Approximate values: calculated results with some random noise added.

In approximate r²SCAN, the segregation energy from bulk Si0.25Ge0.75 associated with interstitial Na at the Ge/Si0.25Ge0.75(001) interface (0.79×10¹⁴ per cm²) (remark: the alloy is an ordered stand-in) is -0.06 eV.
Turning to the In0.375Ga0.625As0.75P0.25/In0.75Al0.25As heterojunction grown on InP(001), the approximate HSE06 + SOC valence-band offset (In0.375Ga0.625As0.75P0.25 minus In0.75Al0.25As) amounts to about -0.07 eV.
Estimated complex binding energy for (Ta_Sn–Vac_Sn)⁰ from Ta_Sn¹⁺ + Vac_Sn¹⁻ (energy cost of separating the pair) for a Ta–vacancy defect pair (Ta_Sn–Vac_Sn) in rutile SnO2 (remark: the host may rearrange around Ta_Sn–v_Sn(0); Ta_Sn–v_Sn can rearrange into a lower defect; the host may rearrange around v_Sn(-1); v_Sn can rearrange into a lower defect) (approximate HSE06): 1.9 eV.
In approximate HSE06, the partitioning energy (bulk Si0.75Ge0.25 minus bulk Si) associated with Na as an interstitial at the interface of Si0.75Ge0.25 on Si(001) (1.69×10¹⁴ per cm²) (remark: the alloy is an ordered stand-in) is about -0.20 eV.
Checked the approximate HSE06 complex binding energy for (Cl_O–Si_Zr)¹⁺ from Cl_O¹⁺ + Si_Zr⁰ (energy cost of separating the pair) for Cl on O's site next to Si on Zr's site in monoclinic ZrO2 (P21/c) and got about 1.32 eV.
Method: approximate r²SCAN; property: lowest obtained energy ΔE_min at 4.71 Å defect spacing and charge -1, measured from the closest-pair configuration; structure: a B–C defect pair (B_Ge–C_Ge) in diamond-cubic Ge; value: about -0.5 eV.
